A fitted model's guesses for possibly hypothetical materials (not simulated directly):

monoclinic CuCaS<sub>2</sub>O<sub>8</sub> (C2/m, no. 12) by ML-r2SCAN meta-GGA => effective mass (holes) 6.2 m_e
Ti<sub>0.9</sub>Ta<sub>0.1</sub>O<sub>1.25</sub>N<sub>0.53</sub> in contact with 1L-WS<sub>2</sub> by ML-r²SCAN with hybrid band edges (remark: a learned potential made the glass; this method failed a lab check) => conduction-edge offset (barrier for electrons) -0.05 eV
junction between NaTa<sub>0.25</sub>Nb<sub>0.75</sub>O<sub>3</sub> and CaSnO<sub>3</sub> on a (001) CaSnO<sub>3</sub> substrate by an ML model of a dielectric-dependent hybrid+SOC (remark: this method failed a lab check) => conduction band lineup (CaSnO<sub>3</sub> measured from NaTa<sub>0.25</sub>Nb<sub>0.75</sub>O<sub>3</sub>) 0.80 eV
monoclinic NbTlOBr<sub>4</sub> (C2, no. 5) by ML-HSE06 hybrid DFT => estimated band gap 1.92 eV
film of GdFeO3-type SrRuO<sub>3</sub>(100) on orthorhombic Sr<sub>2</sub>Nb<sub>2</sub>O<sub>7</sub>(010) by ML-r²SCAN+rVV10 with HSE06 band edges (remark: this method failed a lab check) => n-type Schottky barrier 0.42 eV
tetragonal Cd<sub>2</sub>PoSe (I-42d, no. 122), (1 0 2) facet by ML-r2SCAN meta-GGA => *CH<sub>3</sub> adsorption energy ΔE from r2SCAN 1.50 eV
Ba3PN (P63/mmc) by ML-r2SCAN meta-GGA (remark: without LO-TO splitting) => ω<sub>max</sub>(Γ) 418 1/cm
junction between β-Al<sub>0.5</sub>In<sub>0.5</sub>GaO<sub>3</sub> and β-Al<sub>0.5</sub>In<sub>0.25</sub>Ga<sub>1.25</sub>O<sub>3</sub> on a (001) β-In<sub>0.25</sub>Ga<sub>1.75</sub>O<sub>3</sub> substrate by an ML model of a dielectric-dependent hybrid+SOC (remark: this method failed a lab check) => valence band lineup (β-Al<sub>0.5</sub>In<sub>0.5</sub>GaO<sub>3</sub> measured from β-Al<sub>0.5</sub>In<sub>0.25</sub>Ga<sub>1.25</sub>O<sub>3</sub>) 0.10 eV
tetragonal Mo<sub>4</sub>SrO<sub>6</sub> (P4/mmm, no. 123), neutral Sr vacancy defect (Vac<sub>Sr</sub>), Sr-rich chemical potentials by ML-r2SCAN meta-GGA => ΔE<sub>f</sub> 4.21 eV
Al2Cr2Bi3SbS12 (P21/c) by ML-r2SCAN meta-GGA => CBM effective mass 2.53 m_e
cubic ZnGa<sub>2</sub>O<sub>4</sub>(110)/tetragonal K<sub>2</sub>HgO<sub>2</sub>(001), fit 2 by ML-r²SCAN+rVV10 with HSE06 band edges => valence band lineup (ZnGa<sub>2</sub>O<sub>4</sub> measured from K<sub>2</sub>HgO<sub>2</sub>) -2.61 eV
monoclinic NiTh<sub>4</sub>Se<sub>3</sub> (P2/c, no. 13) by ML-r²SCAN+rVV10 => modulus of rigidity 38.0 GPa
Ge<sub>30.5</sub>Ga<sub>3.4</sub>O<sub>66.1</sub> glass by ML-r²SCAN+rVV10 (remark: a learned potential made the glass) => formation energy per atom (E<sub>form</sub>) -1.72 eV/atom
trigonal InV<sub>2</sub>Zr<sub>2</sub>Ba<sub>3</sub>S<sub>12</sub> (P-3m1, no. 164) by ML-r²SCAN+rVV10 => incompressibility 57 GPa
amorphous P49Zr27La24 oxide by ML-r²SCAN with HSE06's shift (remark: a learned potential made the glass; this method failed a lab check) => estimated Tauc gap energy E<sub>T</sub> 5.89 eV
P6/mmm LaGa2(0001) on Pna21 ZnGeN2(010) by ML-r²SCAN+rVV10 (remark: this method failed a lab check) => work of interfacial separation 2.71 J m⁻²
film of hexagonal AuSn(10-11) on CaFe2O4-type SrY<sub>2</sub>O<sub>4</sub>(001) by ML-r²SCAN+rVV10 with HSE06 band edges (remark: this method failed a lab check) => n-type Schottky barrier 2.16 eV
Si<sub>33.3</sub>La<sub>2.5</sub>O<sub>52</sub>N<sub>12.2</sub> glass by ML-r2SCAN meta-GGA (remark: a learned potential made the glass) => formation energy per atom (ΔE<sub>f</sub>) -2.54 eV/atom
orthorhombic Mg<sub>2</sub>CsSe<sub>3</sub> (Cmcm, no. 63), (1 1 0) facet, from the bulk band edges by ML-r²SCAN+rVV10 => E<sub>vac</sub> − E<sub>VBM</sub> 4.48 eV
monolayer HfS2 on Y(10-10) by ML-r²SCAN+rVV10 => ideal work of separation (unrelaxed) 2.62 J m⁻²
orthorhombic Au<sub>3</sub>Ba (Pmmm, no. 47) by ML-r2SCAN meta-GGA => bulk resistivity at room temperature 23.4 micro-ohm cm
tetragonal Al<sub>2</sub>Ni<sub>3</sub> (P4/mmm, no. 123) by ML-r2SCAN meta-GGA => plasma energy ħω_p 5.04 eV
orthorhombic Tl<sub>2</sub>BeF<sub>4</sub>(001)/tetragonal CuBSe<sub>2</sub>(101) by ML-r²SCAN+rVV10 with HSE06 band edges => valence band lineup (Tl<sub>2</sub>BeF<sub>4</sub> measured from CuBSe<sub>2</sub>) -2.60 eV
monoclinic CdBiSe<sub>2</sub>Br (C2/m, no. 12), at T = 300 K by ML-r2SCAN meta-GGA => phonon thermal conductivity of the isotopically pure crystal 0.76 W m⁻¹ K⁻¹
rhombohedral Zn<sub>2</sub>AgPdSc<sub>4</sub> (R-3m, no. 166) by ML-r2SCAN meta-GGA => incompressibility 93 GPa
orthorhombic Y<sub>2</sub>PbO<sub>6</sub> (Pbcn, no. 60), (1 0 2) facet by ML-r²SCAN+rVV10 => γ<sub>surf</sub> 1.22 J m⁻²
hexagonal TlV<sub>3</sub>O<sub>12</sub>Te<sub>2</sub> (P6<sub>3</sub>, no. 173) by ML-r²SCAN+rVV10 => CBM effective mass 8.7 m_e
tetragonal PdNb<sub>8</sub> (I4/mmm, no. 139), (1 0 1) facet by ML-r2SCAN meta-GGA => γ<sub>surf</sub> 2.49 J m⁻²
tetragonal Mn<sub>2</sub>BaSb<sub>2</sub> (I4/mmm, no. 139) by ML-HSE06 hybrid DFT => estimated band gap 0.75 eV
orthorhombic Cu<sub>3</sub>Cr<sub>2</sub>Sc<sub>5</sub>Se<sub>4</sub>S<sub>6</sub> (Cmc2<sub>1</sub>, no. 36), (3 1 1) facet, from the bulk band edges by ML-HSE06 hybrid DFT => E<sub>vac</sub> − E<sub>VBM</sub> 5.18 eV
ZnInAsTe (Pmn21), neutral Te vacancy, Te-rich by ML-r²SCAN+rVV10 => ΔE<sub>f</sub> 2.94 eV
rhombohedral WNb<sub>2</sub>Ca<sub>4</sub>O<sub>12</sub> (R-3m, no. 166) by ML-r2SCAN meta-GGA => modulus of rigidity 86 GPa